Machine-learning estimates, not calculations

When Si on the O site next to N at an interstitial site in ZnO (zinc oxide) is calculated with ML-estimated HSE06, the binding energy (positive if bound) for neutral defects is 1.15 eV.